formula; symmetry; theory; result
cubic calcium aluminum titanium oxide (Ca3Al2Ti3O12); Ia-3d, cubic; ML-r²SCAN, averaged at 300 K, over all directions; avg. m_h* 5 m_0
orthorhombic cesium lead iron oxide (Cs4PbFeO6); Amm2, orthorhombic; ML-r²SCAN+U; hole mass 9 m_0